Output of a DFT surrogate for real and hypothetical materials (not calculations).

At the ML-HSE06 level, LaNdF6 (Fm-3m, #225) shows a clamped-ion dielectric permittivity ε(∞) of 1.93.

At the ML-HSE06 level, RbAg7Se24 (P2221) shows a clamped-ion dielectric permittivity ε(∞) of 7.48.

At the ML-r2SCAN level, SrAgBiS3 (Cmcm) shows a clamped-ion dielectric permittivity ε(∞) of 8.3.

According to ML-HSE06, OsI4 (Cmmm) has a clamped-ion dielectric permittivity ε(∞) of 7.13.

According to ML-HSE06, SrBiFeTiO6 (P21, #4) has a clamped-ion dielectric permittivity ε(∞) of 5.55.

According to ML-r2SCAN, SbAsSe4 (P21/m, #11) has a r2SCAN-calculated ε_inf of 14.4.

According to ML-LDA, SrLaScZrO6 (C2/m, #12) has a clamped-ion dielectric permittivity ε(∞) of 4.56.

At the ML-HSE06 level, Ba3OTe2 (P-1, #2) shows a clamped-ion dielectric permittivity ε(∞) of 4.90.

At the ML-r2SCANh level, ZnGe2B3O8 (P21) shows a clamped-ion dielectric permittivity ε(∞) of 3.03.

According to ML-r2SCAN, Na4CdUO6 (P1, #1) has a r2SCAN-calculated ε_inf of 3.53.

At the ML-HSE06 level, TbGaO3 (C2/c, #15) shows a clamped-ion dielectric permittivity ε(∞) of 3.46.

According to ML-r2SCAN, Ca2Lu6ZnO12 (Amm2, #38) has a r2SCAN-calculated ε_inf of 3.91.

According to ML-r2SCAN, BaSnVN3 (P21/c) has a r2SCAN-calculated ε_inf of 7.52.

At the ML-HSE06, on the structure from r2SCAN+U level, NiTi2O5 (Cmc21, #36) shows a clamped-ion dielectric permittivity ε(∞) of 5.05.

At the ML-r2SCAN level, Mg3Sc6SnSe13 (Imma, #74) shows a r2SCAN-calculated ε_inf of 7.52.

According to ML-r2SCAN, KNaCuAsO4 (I-4, #82) has a r2SCAN-calculated ε_inf of 3.30.

At the ML-HSE06 level, NaBaYBr6 (P-31c) shows a clamped-ion dielectric permittivity ε(∞) of 2.92.

At the ML-r2SCAN+U and HSE06 level, YCr2MoO6 (P1) shows a clamped-ion dielectric permittivity ε(∞) of 5.13.

At the ML-r2SCAN and r2SCAN+rVV10 level, BaGaAlS4 (P4/nbm, #125) shows a clamped-ion dielectric permittivity ε(∞) of 4.38.

At the ML-r2SCAN level, Zr2ON2 (P1) shows a clamped-ion dielectric permittivity ε(∞) of 7.39.

According to ML-HSE06, on the structure from r2SCAN+U, RaSrGa4O8 (Imm2, #44) has a clamped-ion dielectric permittivity ε(∞) of 3.17.

At the ML-r2SCAN level, BeAl2Si3O10 (P-1) shows a r2SCAN-calculated ε_inf of 2.67.

At the ML-r2SCAN level, Mg2SiS4 (Pmma, #51) shows a r2SCAN-calculated ε_inf of 4.63.

According to ML-HSE06, LiCaBaGeN3 (C2/m) has a clamped-ion dielectric permittivity ε(∞) of 5.13.